Estimated by a model fitted to DFT

Task: estimate the surrogate DFT-HSE06 result for Li substituting for Zn neighboring interstitial K in wurtzite zinc(II) oxide.
Answer: Eb for EF at midgap (isolated defects minus complex) 0.85 eV

Task: estimate the ML-DFT-HSE06 result for interstitial C next to interstitial H in zinc-blende SiGe (space group F-43m) (an ordered alloy).
Answer: Eb for neutral defects (isolated defects minus complex) 1.99 eV

Q: What does ML-estimated DFT-HSE06 give for Mo substituting for Al neighboring interstitial Na in theta-aluminium oxide (space group C2/m)?
A: The Eb for neutral defects (isolated defects minus complex) is 1.82 eV.

Q: What does ML-estimated DFT-HSE06 give for a substitutional Cd atom neighboring a substitutional Mg atom in diamond cubic silicon (space group Fd-3m)?
A: The Eb for (Cd_{Si}–Mg_{Si})[2−] from Cd_{Si}[−] + Mg_{Si}[−] (isolated defects minus complex) is 1.37 eV.

Task: estimate the ML-predicted DFT-HSE06 result for interstitial H neighboring interstitial Ni in monoclinic hafnium dioxide.
Answer: Eb for EF at the CBM (isolated defects minus complex) 0.05 eV

Task: estimate the ML-estimated DFT-HSE06 result for Se on O's site next to interstitial H in alpha-quartz SiO2 (space group P3221).
Answer: Eb for (Se_{O}–H_{i})[−] from Se_{O}[0] + H_{i}[−] (isolated defects minus complex) 0.56 eV

Task: estimate the ML-predicted DFT-HSE06 result for Mg substituting for Si neighboring interstitial Be in sinoite (disilicon dinitride oxide).
Answer: Eb for neutral defects (isolated defects minus complex) 8.07 eV

Task: estimate the ML-predicted DFT-HSE06 result for Ge substituting for Zr neighboring Y substituting for Hf in ordered Hf0.5Zr0.5O2 (space group Pc) (long-range-ordered alloy).
Answer: Eb for neutral defects (isolated defects minus complex) 0.49 eV